Machine-learning estimates:

We ran ML-r2SCAN shifted to the HSE06 gap on LaAgAsF in P4/nmm and found that its refractive index at 589 nm (across c) is 4.17.

When RaCu2CdF8 in I422 is calculated with ML-r2SCAN shifted to the HSE06 gap, the refractive index at 589 nm (across c) is 1.53.

When Si$_2$Bi$_{14}$Ga$_3$O$_8$F$_{15}$ in R$\bar{3}$ is calculated with ML-r2SCAN shifted to the HSE06 gap, the refractive index at 589 nm (across c) is 2.98.

We ran ML-r2SCAN+rVV10 shifted to the HSE06 gap on K$_3$Ag$_3$PuS$_8$ in R$\bar{3}$m and found that its refractive index at 589 nm (across c) is 2.39.

When TlGaWO6 in P42/mnm is calculated with ML-r2SCAN shifted to the HSE06 gap, the refractive index at 589 nm (across c) is 2.40.

When Ca$_3$SrMo$_2$O$_9$ in P$\bar{3}$m1 is calculated with ML-r2SCAN+U shifted to the HSE06 gap, the refractive index at 589 nm (across c) is 2.15.

We ran ML-r2SCAN shifted to the HSE06 gap on Y4PbOSe6 in P63mc and found that its refractive index at 589 nm (across c) is 3.03.

We ran ML-r2SCAN shifted to the HSE06 gap on PbHf$_7$Zr$_8$O$_{32}$ in I$\bar{4}$2m and found that its refractive index at 589 nm (across c) is 2.23.

We ran ML-r2SCAN+U shifted to the HSE06 gap on MgMnFe$_4$O$_8$ in R3m and found that its refractive index at 589 nm (across c) is 2.33.

We ran ML-r2SCAN+U shifted to the HSE06 gap on Sr$_3$YFeO$_6$ in R$\bar{3}$c and found that its refractive index at 589 nm (across c) is 1.95.

When Cs$_3$Ca$_2$H$_7$ in I4/mmm is calculated with ML-r2SCAN shifted to the HSE06 gap, the refractive index at 589 nm (across c) is 1.79.

When ScHfTaO6 in P42nm is calculated with ML-r2SCAN shifted to the HSE06 gap, the refractive index at 589 nm (across c) is 2.10.

When Cs$_5$Ga$_2$TeIO$_8$ in P3m1 is calculated with ML-r2SCAN shifted to the HSE06 gap, the refractive index at 589 nm (across c) is 1.80.

We ran ML-r2SCAN shifted to the HSE06 gap on Tl4Ca3F10 in I4/mmm and found that its refractive index at 589 nm (across c) is 1.74.

We ran ML-r2SCAN+U shifted to the HSE06 gap on 12H-Na$_2$Ba$_6$Mn$_2$Ru$_2$O$_{17}$ and found that its refractive index at 589 nm (across c) is 2.20.

We ran ML-r2SCAN+rVV10 shifted to the HSE06 gap on TlLaTe$_2$ in R$\bar{3}$m and found that its refractive index at 589 nm (across c) is 3.35.

When RbIn(CO3)2 in R-3 is calculated with ML-r2SCAN shifted to the HSE06 gap, the refractive index at 589 nm (across c) is 1.69.

When Zn$_8$Si$_5$Pb$_3$O$_{24}$ in P4$_1$22 is calculated with ML-r2SCAN shifted to the HSE06 gap, the refractive index at 589 nm (across c) is 2.00.

We ran ML-r2SCAN+U shifted to the HSE06 gap on LaFePuO$_6$ in P$\bar{3}$1c and found that its refractive index at 589 nm (across c) is 2.37.

We ran ML-r2SCAN+rVV10 shifted to the HSE06 gap on RbTlI2 in R-3m and found that its refractive index at 589 nm (across c) is 2.07.

We ran ML-r2SCAN shifted to the HSE06 gap on Cs2LiIn3F12 in R-3m and found that its refractive index at 589 nm (across c) is 1.47.

We ran ML-r2SCAN+rVV10 shifted to the HSE06 gap on Mg$_2$HgCdTe$_4$ in I$\bar{4}$2m and found that its refractive index at 589 nm (across c) is 2.98.

When Na$_2$UPuN$_4$ in I$\bar{4}$m2 is calculated with ML-r2SCAN shifted to the HSE06 gap, the refractive index at 589 nm (across c) is 3.35.

We ran ML-r2SCAN+rVV10 shifted to the HSE06 gap on K2YbBaBi2 in P-4m2 and found that its refractive index at 589 nm (across c) is 2.75.

When Cs$_2$SnI$_2$F$_4$ in I4/mmm is calculated with ML-r2SCAN+rVV10 shifted to the HSE06 gap, the refractive index at 589 nm (across c) is 1.62.

We ran ML-r2SCAN shifted to the HSE06 gap on caesium perchlorate in P4$_1$22 and found that its refractive index at 589 nm (across c) is 1.56.

We ran ML-r2SCAN shifted to the HSE06 gap on Gd3SiAlS7 in P63 and found that its refractive index at 589 nm (across c) is 2.75.

We ran ML-r2SCAN shifted to the HSE06 gap on NpAgRhF11 in P4/mmm and found that its refractive index at 589 nm (across c) is 1.89.

When KLiZr$_2$S$_5$ in I4/mcm is calculated with ML-r2SCAN shifted to the HSE06 gap, the refractive index at 589 nm (across c) is 3.06.

We ran ML-r2SCAN+U shifted to the HSE06 gap on TlIn$_2$VF$_6$ in R$\bar{3}$m and found that its refractive index at 589 nm (across c) is 1.91.

When ScBiO$_3$ in R3c is calculated with ML-r2SCAN shifted to the HSE06 gap with spin–orbit coupling, the refractive index at 589 nm (across c) is 2.44.

We ran ML-r2SCAN shifted to the HSE06 gap on lanthanum gallium oxide in P6$_3$cm and found that its refractive index at 589 nm (across c) is 1.98.